Approximate values from a learned model:

With ML-r2SCAN, we obtain for Ho3SbO3 (C2/m) (remark: without LO-TO splitting) a highest Γ-point phonon frequency of 565 cm^-1.